Learned estimates of DFT results for materials that may not exist (not simulated directly)

1. Cd2OSe(110) slab (I-42d), from the bulk band edges: ML-hybrid DFT (HSE06) VBM depth below vacuum 6.21 eV
2. Pt2BaB2O8(010) slab (Pnma), from the bulk band edges: ML-hybrid DFT (HSE06) VBM depth below vacuum 6.71 eV
3. BiCuF6(0001) slab (R-3), from the bulk band edges: ML-hybrid DFT (HSE06) VBM depth below vacuum 9.20 eV
4. FeCa4O10·4H2O (P-1), (010) surface, from the bulk band edges: ML-r2SCAN+U VBM depth below vacuum 5.66 eV
5. GaScZnS4(001) slab (C2/m), from the bulk band edges: ML-hybrid DFT (HSE06) VBM depth below vacuum 6.51 eV
6. Fe13Mn2Ba2At2O19(10-10) slab (P3), from the bulk band edges: ML-DFT (r2SCAN) VBM depth below vacuum 4.39 eV
7. FeAs3O9(11-20) slab (P63), from the bulk band edges: ML-hybrid DFT (HSE06) VBM depth below vacuum 10.57 eV
8. AlNi2Zr2Sb(301) slab (I-42d), from the bulk band edges: ML-r2SCAN+rVV10 VBM depth below vacuum 4.41 eV
9. PdCaF6(10-11) slab (R-3), from the bulk band edges: ML-DFT (r2SCAN) VBM depth below vacuum 9.27 eV
10. In2BaSi2O8(10-11) slab (P-3), from the bulk band edges: ML-hybrid DFT (HSE06) VBM depth below vacuum 8.24 eV
11. K2SiO3(010) slab (P21/c), from the bulk band edges: ML-hybrid DFT (HSE06) VBM depth below vacuum 4.74 eV
12. GaSrF5(100) slab (I4/m), from the bulk band edges: ML-hybrid DFT (HSE06) VBM depth below vacuum 10.85 eV
13. Mn2ZnPTe4 (I-42m), (101) surface, from the bulk band edges: ML-hybrid DFT (HSE06) VBM depth below vacuum 5.58 eV
14. KSnO5As(010) slab (Pna21), from the bulk band edges: ML-DFT (r2SCAN) VBM depth below vacuum 7.19 eV
15. Sc4Cu3AgHg4Se4S8 (Cm), (001) surface, from the bulk band edges: ML-DFT (r2SCAN) VBM depth below vacuum 5.13 eV
16. Sn12CdTe10S3(01-12) slab (R3), from the bulk band edges: ML-hybrid DFT (HSE06) VBM depth below vacuum 4.46 eV
17. SrSO3 (P21/m), (10-1) surface, from the bulk band edges: ML-hybrid DFT (HSE06) VBM depth below vacuum 6.86 eV
18. TiB2O4(001) slab (C2/c), from the bulk band edges: ML-hybrid DFT (HSE06) VBM depth below vacuum 5.34 eV
19. ZrGa2BaO6(111) slab (P-1), from the bulk band edges: ML-DFT (r2SCAN) VBM depth below vacuum 6.45 eV
20. BeEuKF6(001) slab (P21/m), from the bulk band edges: ML-DFT (r2SCAN) VBM depth below vacuum 7.16 eV
21. RaRuF6 (R-3m), (0001) surface, from the bulk band edges: ML-hybrid DFT (HSE06) VBM depth below vacuum 7.79 eV
22. YBiTe3(10-1) slab (P21/m), from the bulk band edges: ML-hybrid DFT (HSE06) VBM depth below vacuum 5.54 eV
23. VCrF5(001) slab (P21/c), from the bulk band edges: ML-hybrid DFT (HSE06) VBM depth below vacuum 6.50 eV
24. W2GaNaO8(20-1) slab (C2/m), from the bulk band edges: ML-DFT (r2SCAN) VBM depth below vacuum 8.47 eV